These calculated values have been blurred a little, so none is exact

hexagonal lanthana, diffusion of O-site S via O vacancies, q=+2
functional: approximate r2SCAN
E<sub>m</sub> in the (0 0 1) plane: 1.45 eV

zinc blende cadmium telluride, diffusion of Cd-site Si via Cd vacancies, q=0
functional: approximate HSE06
3D migration barrier: 2.01 eV

tetragonal stannous oxide, interstitial Ge (Ge<sub>i</sub>) diffusion, q=+2
functional: approximate r2SCAN
E<sub>m</sub> in the (0 0 1) plane: 0.79 eV

GaSb (F-43m), Zr migration by the interstitial mechanism, zinc-blende, charge +2, unpaired electrons: 2
functional: approximate r2SCAN
remark: If the spin changes on the way, to 0 unpaired electrons, the barrier in r2SCAN could be as low as 1.59 eV
3D migration barrier: 1.18 eV

diamond-cubic germanium, interstitial Mg (Mg<sub>i</sub>) diffusion, q=+2
functional: approximate r2SCAN
3D migration barrier: 0.18 eV

HfO2 (P21/c), Sr migration by the vacancy mechanism, monoclinic, on Hf's site, paired with a vacancy of Hf, charge -6
functional: approximate HSE06
remark: The guest and the vacancy have formal charges of one sign, so they may repel, and be kept together only by the definition
E<sub>m</sub> in the (1 0 0) plane: 3.11 eV

α-quartz germania, interstitial In (In<sub>i</sub>) diffusion, q=+1
functional: approximate HSE06
remark: The lowest form's or the saddle's largest moves, in the smaller cell and then in HSE06, add up to over 0.8 Å, so HSE06's value is less sure
E<sub>mig</sub> along [0 0 1]: 0.61 eV

GaP (F-43m), Sn migration by the interstitial mechanism, zinc-blende, charge +2
functional: approximate HSE06
3D migration barrier: 1.35 eV

ordered ferroelectric Hf<sub>0.5</sub>Zr<sub>0.5</sub>O<sub>2</sub>, interstitial He (He<sub>i</sub>) diffusion, q=0
functional: approximate r2SCAN
E<sub>m</sub> in the (0 1 0) plane: 1.22 eV

corundum aluminum oxide, diffusion of O-site S via O vacancies, q=0
functional: approximate r2SCAN
remark: At the highest saddle the closed shell isn't the lowest electronic state
E<sub>m</sub> in the (0 0 1) plane: 4.87 eV

cuprite copper(I) oxide, interstitial Sn (Sn<sub>i</sub>) diffusion, q=+2
functional: approximate HSE06
3D migration barrier: 0.23 eV

wurtzite zinc(II) oxide, interstitial La (La<sub>i</sub>) diffusion, q=+3
functional: approximate r2SCAN
remark: In r2SCAN a form with the displaced host atom further from the guest, or the host further rearranged, lies up to 0.5 eV below the lowest compact form
3D migration barrier: 1.61 eV

wurtzite gallium(III) nitride, interstitial Si (Si<sub>i</sub>) diffusion, q=+4
functional: approximate HSE06
remark: In r2SCAN another form that isn't compact lies up to 0.1 eV below the one that the barrier counts from
E<sub>m</sub> in the (0 0 1) plane: 1.46 eV

bulk 2H-molybdenum disulphide, diffusion of S-site N via S vacancies, q=+1
functional: approximate r2SCAN
remark: In r2SCAN, at the highest saddle, a mostly empty level lies below the host's valence edge, so the defect may not quite hold this charge there
E<sub>m</sub> in the (0 0 1) plane: 3.21 eV

3C-silicon carbide, interstitial Ag (Ag<sub>i</sub>) diffusion, q=+1
functional: approximate HSE06
3D migration barrier: 1.03 eV

zircon-type hafnium orthosilicate, interstitial Fe (Fe<sub>i</sub>) diffusion, q=+3, unpaired electrons: 5
functional: approximate HSE06
E<sub>mig</sub> along [0 0 1]: 0.37 eV